## F-43m CdSe(110) on Fm-3m SrTe(100)
ML-r²SCAN+rVV10 with HSE06 band edges results
band offset VBM(CdSe) − VBM(SrTe): -0.46 eV